Machine-learning estimates, not calculations

## film of CuAu (001) on TiTc (110)
estimated r²SCAN+rVV10 results
work of separation: 3.92 J/m²

## film of Pt₂Ge (101̄0) on Ni₃C (011̄2)
estimated r²SCAN+rVV10 results
work of separation: 3.84 J/m²

## film of TiTc (111) on HfSi (001)
estimated r²SCAN+rVV10 results
work of separation: 4.48 J/m²

## P63/mmc AuSn(10-11) on Pmn21 Ag3PS4(100)
estimated r²SCAN+rVV10 results
remark: this method failed a lab check: work of separation
work of separation: 0.79 J/m²